- NaCaMnCl₄ [Pnma]: ML-r²SCAN estimated energy gap 3.2 eV
- I4₁md NbP (103) contact on Ia3̄ In₂O₃ (100): ML-r2SCAN+rVV10 with HSE06 band edges (remark: this method failed a lab check) Ec − EF at the interface -0.3 eV
- ZrReZn [P6̄2m], (112̄1) surface: ML-r²SCAN hydrogen adsorption energy calculated with the r²SCAN functional -1.2 eV
- Rh₇Pt₃Sn₂ [P3̄m1]: ML-r²SCAN estimated energy gap 0.0 eV
- P-doped Cu at 650 K: ML-r²SCAN free energy of grain boundary segregation -0.9 eV
- GeSeS [Pmm2]: ML-HSE06 estimated energy gap 1.1 eV
- amorphous As10Si7Se59Te24: ML-r2SCAN+D3 (remark: a learned potential made the glass) formation energy per atom (ΔEf) 0.0 eV atom⁻¹
- amorphous Si₀.₅₆Mg₀.₄₄O₀.₇₆₄N₀.₅₃₁: ML-r2SCAN+rVV10 (remark: a learned potential made the glass) formation energy per atom (E_form) -2.2 eV atom⁻¹
- Zr₃AuC [Cmcm], (011) surface: ML-RPBE RPBE ΔE_ads(*C) 0.9 eV
- SrMoAuN [Cmcm]: ML-r²SCAN shear modulus 45 GPa
- C2 Ni₅Ge₃ (001) deposited on P4̄m2 AlInP₂ (112) [zincblende (110)]: ML-r2SCAN+rVV10 (remark: this method failed a lab check) work of separation W_sep 2.1 J/m²
- BaAg₂In [Fm3̄m], (100) surface: ML-r²SCAN E_surf 0.5 J/m²
- Ge₄BiPH₄ [R3m]: ML-HSE06+D3 formation energy per atom 0.1 eV atom⁻¹
- P6₃/mcm Ti₅Si₃ (101̄0) contact on Cmce KO (110): ML-r2SCAN+rVV10 with HSE06 band edges (remark: this method failed a lab check) Ec − EF at the interface 1.5 eV
- YBO3 [R-3c], temperature: 300: ML-r²SCAN isotope-pure κph at T = 300 K, averaged over directions (BTE, r2SCAN) 7 W/mK
- AgIn(BF₄)₂ [P3̄]: ML-HSE06 estimated energy gap 5.1 eV
- Pd (001)/ScN (001) interface: ML-r2SCAN+rVV10 (remark: this method failed a lab check) work of separation W_sep 2.2 J/m²
- SrFe(NO)(TaN)5·4H2O [P-1]: ML-r2SCAN+rVV10 effective hole mass 5 m_e
- ZrNi₃ on Si (111): ML-r2SCAN with HSE06 band edges (remark: this method failed a lab check) Ec − EF at the interface 0.4 eV
- Ba2MnF7 [P21]: ML-r2SCAN+U estimated energy gap 2.1 eV
- diantimony pentoxide (Sb₂O₅) [Pmmn]: ML-HSE06 (remark: without LO-TO splitting) highest Γ-point phonon frequency 910 cm-1
- Cd3TeO5 [P3121]: ML-r²SCAN static k value 18
- Ta₅B₆ on ZnS (001): ML-r2SCAN with HSE06 band edges (remark: this method failed a lab check) Ec − EF at the interface 1.1 eV
- Al₀.₂₅Ga₀.₇₅As₀.₈₁₂₅P₀.₁₈₇₅/AlₓGa₁₋ₓAs (x = 0.5) heterojunction, coherently strained to (110)-oriented GaAs: ML-HSE06 + SOC (remark: this method failed a lab check) Ec(Al₀.₅Ga₀.₅As) - Ec(Al₀.₂₅Ga₀.₇₅As₀.₈₁₂₅P₀.₁₈₇₅) 0.1 eV